A machine-learned model estimated all of the following values to approximate the stated functional; they are not calculations or measurements. Some random noise has been added.

We consider Be occupying one Si site placed at the VIr3-on-SiGe(110) interface (remark: an idealized interface), for which the ML-estimated r2SCAN segregation energy per atom (most stable interface position minus a position inside the semiconductor) is about -0.94 eV.
Applied to an interface between amorphous In0.8Nb0.2O1.7 and Si(001) containing interstitial Mn (remark: an idealized interface; a learned potential made the glass), ML-estimated r2SCAN gives the segregation energy (energy change on moving the dopant from inside the semiconductor to its most stable interface site) as 0.3 eV.
In the ML-estimated r2SCAN description of F at an interstitial site at the junction of amorphous Hf0.7Al0.3O1.59N0.18 and SiGe(001) (remark: an idealized interface; a learned potential made the glass), the minimum segregation energy (interface minus semiconductor interior, at the most favourable site) is about -1.4 eV.
Within ML-estimated r2SCAN, the interfacial dopant segregation energy for In substituting for Si at the interface of PtSn2 (relaxed from COD 1539835) on Si(001) (remark: an idealized interface) comes to -2.11 eV.
For the interface segregation energy (lowest-energy interface site minus semiconductor bulk site) for an interstitial Ta atom at the junction of Ta and SiGe(110) (remark: an idealized interface), the ML-estimated r2SCAN value is -2.9 eV.
ML-estimated r2SCAN puts the interface segregation energy (referenced to the dopant inside the semiconductor, negative if the best interface site attracts it) for an interstitial Ta atom at the Ge(110) face beneath a layer of La (remark: an idealized interface) at -2.5 eV.
With exchange and correlation described by ML-estimated r2SCAN, the energy of segregation (dopant at the optimal interface site minus dopant in the semiconductor) for amorphous Ta0.6Si0.4O2.3 on Si(001) with the Cr_i defect at the interface (remark: an idealized interface; a learned potential made the glass) is -0.01 eV.
The table lists the ML-estimated r2SCAN segregation energy (final minus initial energy as the dopant leaves the semiconductor interior for the best interface site) for the HfGe (FeB type)/Si(111) heterointerface hosting one Se atom in place of a host Si atom (remark: an idealized interface) as about -2.11 eV.
What does ML-estimated r2SCAN give for the dopant segregation energy (best interface site relative to the semiconductor interior, negative if the interface is preferred) of the H_i defect in the interfacial region of SrSi/Ge(001) (remark: an idealized interface)? about -0.8 eV.
In the case of an interface between Hf5Si3 and Ge(001) containing the S_Ge substitutional defect (remark: an idealized interface), the bulk-to-interface transfer energy (dopant energy at the best interface site minus that in the semiconductor) from ML-estimated r2SCAN is -3.8 eV.
Applied to Bi at a site normally held by Si at the interface of V3Si (A15) on SiGe(001) (remark: an idealized interface), ML-estimated r2SCAN gives the segregation energy as -0.97 eV.
